Surrogate-model predictions

Compound; Case; Functional; Remark; Thermodynamic +2/+1 level above the valence band [eV]
4H-SiC; B_C-N_i complex; ML-estimated HSE06; shallow levels aren't counted; 0.99